Values estimated by a neural network for possibly hypothetical materials.

With ML-r²SCAN, we obtain for a (10-11) slab of V4CuAuC2 (P-6m2, hexagonal) a work function of 4.07 eV.
With ML-HSE, we obtain for Gd(HGeO2)3 (Pca21, orthorhombic) an electronic permittivity of 3.09.
With ML-r²SCAN, we obtain for melt-quenched amorphous CoAlFe (atomic ratio Co:Al:Fe = 71:23:6) (remark: a learned potential made the glass; the modulus is about 15% above a fully relaxed glass's) a Young's modulus of 155 GPa.
Calculations on an IrO2(110) contact to 1L-TiS3 with ML-r2SCAN+rVV10 with HSE06 band edges (remark: this method failed a lab check) yield an electron barrier of 0.15 eV.
Calculations on a (112) slab of VNi15Si4 (P4/mmm, tetragonal) with ML-RPBE yield an adsorption energy of CH3 by RPBE of 0.28 eV.
Calculations on rubidium trichloromanganate (Pnma, orthorhombic) with ML-r²SCAN yield a predicted band gap of 3.74 eV.
With ML-r2SCAN+rVV10, we obtain for a (210) slab of HfFe2O (Pnna, orthorhombic) a work function of 4.01 eV.
With ML-r2SCAN+rVV10, we obtain for Y(0001) on YOF(0001) (rhombohedral oxyfluoride structure) (remark: this method failed a lab check) a work of separation of 0.78 J/m².
Calculations on CeI2Cl (P63/mmc, hexagonal) with ML-HSE yield a predicted band gap of 3.68 eV.
With ML-r2SCAN+rVV10, we obtain for glassy Hf–Nb–La–O (19.4 at.% Hf, 7.9 at.% Nb, 5.6 at.% La and 67.1 at.% O) (remark: a learned potential made the glass) a Young's modulus of 116 GPa.
Calculations on the (210) surface of MnCu2 (Pa-3) with ML-r²SCAN yield a surface energy of 1.72 J/m².
Calculations on TlLaP2S6 (P21/c, monoclinic) with ML-r2SCAN+rVV10 yield a hole mass of 1.94 m_e.
Calculations on K2GeF8 (C2/m, monoclinic) with ML-HSE yield a predicted band gap of 5.98 eV.
With ML-r²SCAN, we obtain for MgGa2Sn3Ge2Pd3 (R3m) a shear modulus of 19.0 GPa.
With ML-GGA-PBEsol, we obtain for a (100) slab of Hf4Ti4SnGeAs14 (Pm, monoclinic) a surface energy of 0.90 J/m².
Calculations on the junction between Al0.6875Ga0.3125P and In0.1875Al0.8125P (substrate: Ge(110)) with ML-HSE06 with spin–orbit coupling (remark: this method failed a lab check) yield an electron barrier from the first layer into the second of 0.00 eV.
Calculations on a film of Pbam Bi2Al4O9(100) on Fm-3m CaSe(100), coincidence cell 2 with ML-r2SCAN+rVV10 (remark: this method failed a lab check) yield a work of separation of 0.26 J/m².
With ML-r2SCAN+rVV10, we obtain for K5LaIn9BiS19 (Pna21, orthorhombic) a mean electron effective mass of 0.72 electron masses.
Calculations on the GaN–amorphous Pr0.9Si0.1O1.55 interface with ML-r2SCAN with hybrid band edges (remark: a learned potential made the glass; this method failed a lab check; 4f levels left out) yield an electron barrier of 1.75 eV.
Calculations on a film of Pm-3m CsBr(110) on Cmcm TlI(010) with ML-r2SCAN+rVV10 (remark: this method failed a lab check) yield a work of separation of 0.30 J/m².
Calculations on TaSiSe (P4/nmm, tetragonal) with ML-r2SCAN+rVV10 yield a shear modulus of 43.6 GPa.
Calculations on the (112) surface of SmCrO4 (I4122) (from the bulk band edges) with ML-r2SCAN+U (remark: 4f levels left out) yield an ionization potential of 5.62 eV.
Calculations on PaSi3B2 (P6/mmm, hexagonal) with ML-r²SCAN yield a bulk modulus of 155 GPa.
With ML-r2SCAN+rVV10, we obtain for a MoSi2(110) contact to 1L-α-In2Se3 (octahedral In down) a unrelaxed work of separation of 1.24 J/m².